ML-DFT-r2SCAN predicts that a-Bi2O3–GeO2–WO3 (38.9 mol% Bi2O3, 33.3 mol% GeO2, 27.8 mol% WO3) (remark: a learned potential made the glass) has a static k value of 19.4.
ML-DFT-r2SCAN gives amorphous Zr37Ta30Sc27Mg6 oxide (remark: a learned potential made the glass) a static k value of 21.3.